According to ML-r2SCAN meta-GGA, glassy CaO-doped SiO2 (14 mol% CaO) (remark: a learned potential made the glass) has a static dielectric constant of 5.06.

At the ML-r2SCAN meta-GGA level, amorphous Mo80Ba20 oxynitride with 43% N (remark: a learned potential made the glass) shows a static dielectric constant of 18.4.

At the ML-r2SCAN meta-GGA level, glassy K2O-Y2O3 (45 mol% Y2O3, balance K2O) (remark: a learned potential made the glass) shows a static dielectric constant of 13.0.

According to ML-r2SCAN meta-GGA, glassy Sn0.74Sr0.26O0.7N0.7 (remark: a learned potential made the glass) has a static dielectric constant of 17.7.

At the ML-r2SCAN meta-GGA level, glassy TiO2-ZrO2-HfO2-Al2O3 (30.7 mol% ZrO2, 28.6 mol% HfO2 and 5.8 mol% Al2O3, balance TiO2) (remark: a learned potential made the glass) shows a static dielectric constant of 21.9.

According to ML-r2SCAN meta-GGA, amorphous Ge26Te56S18 (remark: a learned potential made the glass) has a static dielectric constant of 20.0.

According to ML-r2SCAN meta-GGA, glassy TeO2-SiO2-TiO2-Y2O3 (21.8 mol% SiO2, 12.4 mol% TiO2 and 3.6 mol% Y2O3, balance TeO2) (remark: a learned potential made the glass) has a static dielectric constant of 16.1.

According to ML-r2SCAN meta-GGA, amorphous Zr35H65 at 1.839 g/cm³ (remark: a learned potential made the glass) has a static dielectric constant of 16.0.

According to ML-r2SCAN meta-GGA, glassy Sn0.89Si0.11O2 (remark: a learned potential made the glass) has a static dielectric constant of 13.6.

At the ML-r2SCAN meta-GGA level, amorphous Bi71Pt19Ga10 oxide (remark: a learned potential made the glass) shows a static dielectric constant of 23.2.

At the ML-r2SCAN meta-GGA level, glassy Y2O3-B2O3 (50 mol% B2O3, balance Y2O3) (remark: a learned potential made the glass) shows a static dielectric constant of 11.6.

According to ML-r2SCAN meta-GGA, glassy Ba56H23N21 (2.288 g/cc) (remark: a learned potential made the glass) has a static dielectric constant of 16.4.

At the ML-r2SCAN meta-GGA level, glassy Ti35Se27S21Te17 (remark: a learned potential made the glass) shows a static dielectric constant of 24.8.

According to ML-r2SCAN meta-GGA, glassy HfO2-BaO (42 mol% BaO, balance HfO2) (remark: a learned potential made the glass) has a static dielectric constant of 15.7.

According to ML-r2SCAN meta-GGA, amorphous Ti oxynitride with 40% N (remark: a learned potential made the glass) has a static dielectric constant of 36.5.

At the ML-r2SCAN meta-GGA level, amorphous Al71Sc29 oxynitride with 8% N (remark: a learned potential made the glass) shows a static dielectric constant of 11.8.